Approximate values from a learned model for real and hypothetical materials:

[ML-r2SCAN] crystalline ScTaN2 on amorphous ZrO2 with 4.5 O/nm² between them (remark: a learned potential made the glass; this method failed a lab check): effective work function = 4.06 eV
[ML-r2SCAN+rVV10] amorphous As15S29Se25Te31 (remark: a learned potential made the glass): formation energy = 0.06 eV/atom
[ML-r2SCAN] titanium [P63/mmc, No. 194], dilute-limit W incorporation: heat of solution from its element = 0.75 eV
[an ML model of the study of adsorption in HSE06+D4 (starting from r2SCAN+rVV10's structures)] ZnSi5P (31-3) surface [C2/m, No. 12]: adsorption energy of S by HSE06+D4 = -1.39 eV
[ML-r2SCAN] Zr4BC2 [Cmcm, No. 63], B–Zr antisite pair, charge: 0: energy to exchange two nearby atoms = 8.14 eV
[ML-r2SCAN] Zr2Re3Os [R-3, No. 148]: resistivity at 300 K = 95 μΩ cm
[ML-r2SCAN+rVV10] CsSmZn3Bi2Te8 (110) surface [P-1, No. 2] (remark: 4f levels left out): ionization potential = 4.97 eV
[ML-r2SCAN+rVV10] Co7Te33Ir7Ru3 [P2/m]: bulk modulus = 87 GPa
[ML-r2SCAN] amorphous Zn0.64Si0.16In0.11Sn0.09O1.305 (remark: a learned potential made the glass): static dielectric constant = 11.9
[ML-r2SCAN+rVV10] amorphous Ag9Ge11Sb27Se53 (remark: a learned potential made the glass): density = 5.38 g/cm³
[ML-r2SCAN+rVV10 with HSE06 band edges] Pt(001)/YOF(0001) (rhombohedral oxyfluoride structure) interface: electron barrier = 4.26 eV
[ML-r2SCAN] Co5Ir [P4/mmm]: resistivity at 300 K = 9.3 μΩ cm